Estimated by a model fitted to DFT

- Ir, Ge_Ir-V_Ir pair, fcc: ML-estimated r2SCAN long-range migration barrier 2.1 eV
- rutile SnO2, Ti on Sn's site next to interstitial Ni: estimated HSE06 (remark: shallow levels aren't counted) +1/0 level, VBM-referenced 2.56 eV
- YF3, interstitial Sb, q = -1, orthorhombic: surrogate r2SCAN migration barrier 0.63 eV
- bixbyite In2O3, La_In-Te_O pair: ML-predicted HSE06 (remark: shallow levels aren't counted) ε(+4/+2) above the valence band maximum 0.85 eV
- alpha-quartz SiO2 (P3221), Zn_Si-O_i complex: ML-estimated HSE06 (remark: shallow levels aren't counted) transition level below conduction band (-1/-2) 3.42 eV
- wurtzite ZnO, Cl_O-Fe_i complex: ML-predicted HSE06 binding energy (positive if they attract) (Fermi level at the valence band's top) -1.54 eV
- 3C-SiC, complex of a single Ge atom replacing Si and the B_Si substitutional defect at nearest-neighbour separation: ML-predicted HSE06 charge-conserving binding energy for B_Si(-1) + Ge_Si(0) → B_Si–Ge_Si(-1) 0 eV
- crystalline InGaZnO4, with Ga and Zn ordered in rows, 1NN complex of the Zr-on-Zn substitution with Al substituting for Ga: surrogate HSE06 neutral-state association energy 0.07 eV